ML estimates for real and hypothetical materials (not calculations):

Calculations on a SnZrO(302) slab [P2_1/c, no. 14] with ML-r2SCAN yield a workfunction of 3.9 eV.

With ML-RPBE, we obtain for an AuGa(10-12) slab [P6_3/mmc, no. 194] a workfunction of 4.3 eV.

Calculations on a Mg2RhCuSb2(210) slab [P-4m2, no. 115] with ML-r²SCAN+rVV10 yield a workfunction of 4.2 eV.

Calculations on a Nb3Cr5(01-12) slab [R-3m, no. 166] with ML-r2SCAN yield a workfunction of 4.0 eV.

Calculations on the (110) surface of Sr3ScInSn8Pd3 [P-4m2] with ML-r2SCAN yield a workfunction of 3.8 eV.

Calculations on the (130) surface of BiY6Te4 [Cmcm] with ML-r²SCAN+rVV10 yield a workfunction of 3.1 eV.

Calculations on an In4GaBi5Sb(001) slab [P-1, no. 2] with ML-r2SCAN yield a workfunction of 4.1 eV.

Calculations on the (20-21) surface of MnPdSi [P-62m] with ML-r2SCAN yield a workfunction of 4.5 eV.